Calculated results with some random noise added

When Be on Ga's site next to a vacancy of Ga in beta-Ga2O3 in C2/m is calculated with approximate HSE06 (remark: Be_Ga–v_Ga(0) can rearrange into a lower defect; Be_Ga–v_Ga can rearrange into a lower defect; v_Ga(+1) can rearrange into a lower defect; the host may rearrange around v_Ga(+1); v_Ga can rearrange into a lower defect), the association energy (isolated defects minus complex) for (Be(Ga)-Va(Ga))× from Be(Ga)′ + Va(Ga)• is -0.13 eV.

We ran approximate r2SCAN on C hopping between interstitial positions in rutile GeO₂ in P4₂/mnm (2+ charge state) and found that its E_m (3D) is 3.38 eV.

We ran approximate HSE06 on B on C's site next to Si on C's site in 4H-SiC in P63mc (remark: at or just beyond a band edge in HSE06) and found that its (2+/+) level's depth below the conduction band minimum is 3.61 eV.

When the Al–Lu complex (AlHf–LuHf) in monoclinic HfO₂ is calculated with approximate HSE06 (remark: the host may rearrange around Al_Hf–Lu_Hf(0)), the association energy (isolated defects minus complex) for (Al(Hf)-Lu(Hf))× from Al(Hf)× + Lu(Hf)× is 1.31 eV.

We ran approximate HSE06 on the Al–W complex (AlZr–WHf) in HfZrO₄ in Pc (compositionally ordered alloy) (remark: some electrons of Al_Zr–W_Hf(-4) may be the host's own) and found that its (3-/4-) level relative to the valence band maximum is 4.9 eV.

We ran approximate HSE06 on the Be–vacancy complex (BeGa–VGa) in GaN (remark: Be_Ga–v_Ga(-4) may not be converged; Be_Ga–v_Ga can rearrange into a lower defect) and found that its (3-/4-) level relative to the valence band maximum is 3.49 eV.

When the C–C complex (CO–CO) in bixbyite In₂O₃ in Ia3̄ is calculated with approximate HSE06 (remark: C_O–C_O(+8) is lower with its parts further apart; C_O–C_O(+8) may not be converged; the host may rearrange around C_O(+4); a level of C_O–C_O may be missing), the association energy (isolated defects minus complex) for (C(O)-C(O))•••••••• from C(O)•••• + C(O)•••• is -3.99 eV.

We ran approximate r2SCAN on vacancy-assisted diffusion of substitutional Y on Zr sites in monoclinic ZrO₂ in P2₁/c (5- charge state) (remark: The guest and the vacancy have formal charges of one sign, so they may repel, and be kept together only by the definition) and found that its barrier to migration in the [0 0 1] direction is 2.5 eV.

We ran approximate HSE06 on the N–Y complex (NO–YAl) in corundum (Al₂O₃) and found that its association energy (isolated defects minus complex) for neutral pair from neutral constituents is -0.31 eV.

We ran approximate HSE06 on the C–H complex (C(As)–Hᵢ) in CuAu-type InGaAs₂ (compositionally ordered alloy) and found that its association energy (isolated defects minus complex) for neutral pair from neutral constituents is 1.75 eV.

When the C–O complex (CB–ON) in BN in F4̄3m is calculated with approximate HSE06 (remark: C_B–O_N(-3) has rearranged away from the named sites; some electrons of C_B–O_N(-3) may be the host's own), the (-/3-) level relative to the valence band maximum is 5.9 eV.

When Zn migration by the interstitial mechanism in YOF in R-3m (rhombohedral, charge +2) is calculated with approximate r2SCAN, the migration barrier in the (0 0 1) plane is 2.62 eV.